ML-r2SCAN meta-GGA gives amorphous Zr<sub>0.84</sub>F<sub>0.16</sub> (density 2.249 g/cm³) (remark: a learned potential made the glass) a zero-frequency dielectric constant of 17.1.